# Learned estimates of DFT results for possibly hypothetical materials

[ML-r2SCAN and r2SCAN+rVV10] Sn2TeSe6 in P4/m: static dielectric constant ε0 = 21